Surrogate-model predictions

rutile SnO2, one Sc atom in place of a host Sn atom and one P atom in place of a host O atom side by side by ML-predicted HSE06 => binding energy with pair and constituents neutral 1.93 eV
tungstenite (WS2) in P63/mmc, O on S's site next to interstitial Mn by ML-HSE06 => binding energy for O_S(0) + Mn_i(0) → O_S–Mn_i(0) 0.1 eV
β-Ga2O3, nearest-neighbour configuration of interstitial K and an interstitial Mn atom by ML-estimated HSE06 => binding energy of the neutral pair 0.15 eV
α-quartz SiO2, Al substituting for Si paired with Sc on the Si sublattice at nearest-neighbour distance by ML-estimated HSE06 => pair binding energy (Al_Si(0) + Sc_Si(+1) → Al_Si–Sc_Si(+1)) 0.95 eV
monoclinic ZrO2, nearest-neighbour configuration of one Li atom in an interstitial position and one O atom in an interstitial position by estimated HSE06 => binding energy (positive if they attract) (Li_i(+1) + O_i(+1) → Li_i–O_i(+2)) -0.03 eV
alpha-Al$_{2}$O$_{3}$ in R$\bar{3}$c, rhombohedral, beryllium interstitial defect next to a vanadium interstitial defect by ML-predicted HSE06 => E$_{b}$ (isolated defects minus complex) for Be$_{i}$[2+] + vanadium$_{i}$[3+] ⇌ (Be$_{i}$–vanadium$_{i}$)[5+] -1.65 eV
wurtzite ZnO, first-neighbour pair formed by Hf occupying one Zn site and a single Mg atom replacing Zn by ML-predicted HSE06 => Fermi-level-dependent binding energy at the valence band's top 0.02 eV
zircon-type ZrSiO4, C substituting for O and the Mn_i defect on neighbouring sites by ML-predicted HSE06 => binding energy associated with C_O(-2) + Mn_i(+1) → C_O–Mn_i(-1) 2.38 eV
A-type La2O3, K substituting for La directly beside one Se atom in place of a host O atom by estimated HSE06 => binding energy (positive if they attract) (K_La(0) + Se_O(+6) → K_La–Se_O(+6)) 2.05 eV
monoclinic HfO2 in P21/c, complex of Al in place of one Hf atom and a Fe atom occupying a Hf site by ML-predicted HSE06 => energy lowering upon pairing, Al_Hf(-1) + Fe_Hf(-1) → Al_Hf–Fe_Hf(-2) -0.06 eV
4H-SiC, B_Si substitution next to substitutional tin on the carbon sublattice by estimated HSE06 => binding energy associated with B_Si(-1) + Sn_C(0) → B_Si–Sn_C(-1) 1.32 eV
alpha-GaN, Ta atom occupying a Ga site beside a B_Ga substitution by surrogate HSE06 => binding energy at E_F = the valence band's top 0.19 eV
rutile TiO2, F replacing an O atom paired with a Si_Ti substitution by ML-estimated HSE06 => binding energy (positive if they attract) (F_O(+1) + Si_Ti(+1) → F_O–Si_Ti(+2)) 0.01 eV
2H-AlN, In_Al substitution next to magnesium on the aluminum site by ML-estimated HSE06 => association energy for In_Al(0) + Mg_Al(-1) → In_Al–Mg_Al(-1) -0.05 eV
c-Si, one Be atom in an interstitial position and Ga occupying one Si site on neighbouring sites by ML-estimated HSE06 => binding energy of the pair in charge state -1 0.15 eV
rock-salt MgO, Ga substituting for Mg in the first coordination shell of one Lu atom in place of a host Mg atom by ML-HSE06 => neutral binding energy 1.76 eV
crystalline InGaZnO4, with Ga and Zn ordered in rows, zirconium at a zinc site beside lithium on the zinc site by surrogate HSE06 => binding energy (positive if they attract) (Li_Zn(-1) + Zr_Zn(+2) → Li_Zn–Zr_Zn(+1)) 0.9 eV
HfSiO4 in I41/amd, bromine on the oxygen site paired with lutetium in place of one silicon atom by ML-predicted HSE06 => pair binding energy for a Fermi level at mid-gap 1.04 eV
sphalerite-type CdTe, arsenic on the tellurium site next to yttrium replacing a cadmium atom by estimated HSE06 => binding energy when E_F lies at mid-gap 0.56 eV
CaF2 in Fm-3m, Ta at a Ca site paired with an extra, interstitial F atom by ML-estimated HSE06 => binding energy (positive if they attract) (between neutral defects) 6.71 eV
Hf0.5Zr0.5O2 in hafnia's polar orthorhombic form, with Hf and Zr in alternate (001) planes, nearest-neighbour pair of one H atom in an interstitial position and Cd occupying one Zr site by estimated HSE06 => binding energy when E_F lies at the conduction band's bottom 0.07 eV
β-Si3N4, Ge on Si's site next to Zn on Si's site by estimated HSE06 => neutral-state association energy 0.08 eV
bulk hexagonal BN, substitutional Li on the B site paired with the Sc_B substitutional defect at nearest-neighbour distance by ML-estimated HSE06 => complex binding energy for total charge -2 0.57 eV
cubic Sc2O3 in Ia-3, Ag-on-Sc substitution as a nearest neighbour of F at an interstitial site by ML-predicted HSE06 => binding energy of the -1 complex 1.24 eV